| crystal | symmetry | case | method | remark | result |
|---|---|---|---|---|---|
| NaPuWO4(SO4) | I-4 | - | ML-DFT (r2SCAN) | - | hole mass 41 m_e |
| β-Ga1.75In0.25O3–β-Al1.25In0.5Ga0.25O3 heterointerface, (001) orientation, at the in-plane lattice constant of β-Al0.25Ga1.75O3 | - | - | an ML model of a dielectric-dependent hybrid + spin-orbit coupling | this method failed a lab check | hole barrier from the first layer into the second 0.1 eV |
| amorphous Y49Si40Sr11 oxynitride with 20% N | - | - | ML-DFT (r2SCAN) | a learned potential made the glass | formation energy -3.0 eV/atom |
| Ba6HfPo3Se5 | P21/m | - | ML-r²SCAN+rVV10 | - | mean lattice thermal conductivity with one isotope of each element at 300 K by the Boltzmann equation in r2SCAN 1.0 W/(m K) |
| RbKFe2I8 | C2/m | - | ML-r²SCAN+U+rVV10 | - | formation energy -0.7 eV per atom |
| Bi4GeO8 | P63mc | (11-20)-oriented surface | ML-DFT (r2SCAN) | - | surface energy 0.4 J/m² |
| La0.5Bi0.5Al0.5Sc0.5O3–NaTaO3 heterointerface, (001) orientation, at the in-plane lattice constant of LaAl0.25In0.75O3 | - | - | an ML model of a dielectric-dependent hybrid + spin-orbit coupling | this method failed a lab check | electron barrier from the first layer into the second -0.3 eV |
| CsRb7Zn6F20 | I4/mmm | - | ML-hybrid DFT (HSE06) | - | predicted band gap 6.4 eV |
| IrAg2 | Fm-3m | (100) surface | ML-DFT (r2SCAN) | - | work function 4.3 eV |
| Sr2FeH6 | Fm-3m | - | ML-DFT (r2SCAN) | - | mean lattice thermal conductivity with one isotope of each element at 300 K by the Boltzmann equation in r2SCAN 17 W/(m K) |
| ScGaTe3 | Ama2 | - | ML-r²SCAN+rVV10 | without LO-TO splitting | highest zone-center phonon 260 cm⁻¹ |
| K2BiNi3O8 | P21/c | Mg_Bi, in the growth limit that most favours this defect | ML-r²SCAN with HSE06 band edges | further charges may be stable | formation energy with Fermi level in mid gap 1.4 eV |